Machine-learning estimates, not calculations

ML-predicted r²SCAN+rVV10 predicts that hexagonal ZnS(0001)A [4H polytype] covered by hexagonal Tc(0001) (remark: this method failed a lab check: work of separation) has a work of separation W_sep of 1.96 J m⁻².
ML-predicted r²SCAN+rVV10 predicts that rhombohedral PdCoO2(0001) covered by orthorhombic ScGe(001) has a work of separation W_sep of 4.37 J m⁻².
ML-predicted r²SCAN+rVV10 predicts that Pb(001) on TaN-terminated ε-Fe2N-type Ta2N(10−11) (remark: this method has passed no lab check, and failed one on pairs that react) has a work of separation W_sep of 1.53 J m⁻².
ML-predicted r²SCAN+rVV10 gives Au(111) on fluorite-type BaF2(110) (remark: this method failed a lab check: a work of adhesion's change between two substrates) a work of separation W_sep of 0.39 J m⁻².